Surrogate-model predictions

[ML-estimated HSE06] α-GaN, complex of substitutional K on the Ga sublattice and Mg replacing a Ga atom: fixed-charge binding energy for K_Ga(+1) + Mg_Ga(-1) → K_Ga–Mg_Ga(0) = 0.82 eV